{"formula": "Sr4NiSb2(321) slab", "sg": "I4/mcm, #140", "xc": "ML-r²SCAN", "adsorption energy E_ads of Cl at the r2SCAN level [eV]": -3.07}
{"formula": "Ti2Co5Al3", "sg": "R-3m", "case": "(10-110) surface", "xc": "ML-RPBE", "ΔE_N (RPBE) [eV]": -1.48}
{"formula": "Pd5GeAs(113) slab", "sg": "P4/mmm, #123", "xc": "ML-BEEF-vdW, on RPBE's structures", "E_ads(H) from BEEF-vdW [eV]": -0.36}
{"formula": "MnAs3(100) slab", "sg": "Im-3, #204", "xc": "an ML model of the study of adsorption in HSE06 (starting from r2SCAN's structures)", "HSE06 adsorption energy of H2O [eV]": -0.34}